Rough figures, taken from calculations and perturbed at random

o-HfO2 (Pca21), nearest-neighbor pair of substitutional Ta on the Hf sublattice and a Sr_Hf substitution | approximate HSE06 (remark: the host may rearrange around Sr_Hf–Ta_Hf(+1)) | binding energy for Sr_Hf(0) + Ta_Hf(+1) → Sr_Hf–Ta_Hf(+1): 0.82 eV